A fitted model's guesses for real and hypothetical materials (not calculations)

ML-r2SCAN shifted to the HSE06 gap with spin–orbit coupling run on HoNaTe₂ (R3̄m, rhombohedral) finished: refractive index n (λ = 589 nm) = 2.99
ML-r2SCAN meta-GGA run on Ta8Ni (I4/mmm) finished: reflectivity at 633 nm = 64.2 %
ML-r2SCAN meta-GGA run on Ni₃PtSi₁₂Sn₈ (Cmmm, orthorhombic) finished: volume-normalized absorption cross section of a small nanosphere in water (700–1350 nm) = 3.61 μm²/μm³
ML-r2SCAN+U+rVV10 shifted to the HSE06 gap run on AgCl₃K (P1̄, triclinic) finished: optical birefringence (λ → ∞) = 0.86